Machine-learning estimates, not calculations

| formula | case | method | neutral complex dissociation energy [eV] |
|---|---|---|---|
| In0.5Ga0.5As, with In and Ga in alternate (001) planes (the real alloy is mostly random) | nearest-neighbor pair of a C interstitial and Sn at a Ga site | surrogate HSE06 | 0.13 |